ML-r²SCAN predicts that triclinic Li6SiC2O9 [P1] has an effective mass of a hole (m*h) of 12.1 m_e.
ML-r²SCAN predicts that K2(H3PO4)(TeO4) [Pc] has an effective mass of a hole (m*h) of 12.4 m_e.
ML-r2SCAN+rVV10 gives triclinic C20H36N6PtS2 [P-1] an effective mass of a hole (m*h) of 13.1 m_e.
ML-r2SCAN+U predicts that Ca2Ni4MoO12 [P4332] has an effective mass of a hole (m*h) of 9.6 m_e.
ML-r2SCAN+U+rVV10 gives NiTaNO5 [P-421m] an effective mass of a hole (m*h) of 4.6 m_e.
ML-r²SCAN predicts that orthorhombic Ba2NbF8 [Pnma] has an effective mass of a hole (m*h) of 40 m_e.
ML-r2SCAN+rVV10 predicts that rhombohedral ZnInAsS [R3m] has an effective mass of a hole (m*h) of 0.37 m_e.
ML-r²SCAN gives monoclinic CaY2HfSe6 [C2/m] an effective mass of a hole (m*h) of 0.61 m_e.
ML-r2SCAN+rVV10 gives rhombohedral K6US6 [R-3] an effective mass of a hole (m*h) of 6.5 m_e.
ML-r2SCAN+rVV10 predicts that monoclinic BaAl4S7 [Pc] has an effective mass of a hole (m*h) of 3.00 m_e.
ML-r²SCAN gives Bi2GeMoO8 [I-4] an effective mass of a hole (m*h) of 1.38 m_e.
ML-r²SCAN gives triclinic PdAl3F12 [P-1] an effective mass of a hole (m*h) of 17.7 m_e.
ML-r2SCAN+rVV10 gives monoclinic C10H12MnN6O2Se2 [P2_1/c] an effective mass of a hole (m*h) of 9.9 m_e.
ML-r²SCAN gives Rb2GaH2F3 [Cmmm] an effective mass of a hole (m*h) of 2.99 m_e.
ML-r2SCAN+U predicts that Cr2Ti2O7 [C2/m] has an effective mass of a hole (m*h) of 5.5 m_e.
ML-r2SCAN+rVV10 predicts that orthorhombic SH3N2ORb [Pbca] has an effective mass of a hole (m*h) of 7.2 m_e.
ML-r2SCAN+rVV10 gives monoclinic C11H14BrNOS [P2_1] an effective mass of a hole (m*h) of 8.7 m_e.
ML-r2SCAN+rVV10 gives Cs2MgTe2 [I4/mmm] an effective mass of a hole (m*h) of 1.42 m_e.
ML-r²SCAN predicts that monoclinic NaSb(AsO4)2 [C2/m] has an effective mass of a hole (m*h) of 2.77 m_e.
ML-r²SCAN predicts that Ca7Be3GeN8 [Cmce] has an effective mass of a hole (m*h) of 1.93 m_e.
ML-r2SCAN+rVV10 gives trigonal KPbYCl6 [P-3m1] an effective mass of a hole (m*h) of 7.5 m_e.
ML-r2SCAN+rVV10 predicts that LiBiBr4 [P2/c] has an effective mass of a hole (m*h) of 1.72 m_e.
ML-r2SCAN+rVV10 gives monoclinic ScTlCuCl3F3 [C2] an effective mass of a hole (m*h) of 3.6 m_e.
ML-r2SCAN+rVV10 predicts that monoclinic CsLi2Tl3Ir2Cl12 [P2_1/c] has an effective mass of a hole (m*h) of 4.6 m_e.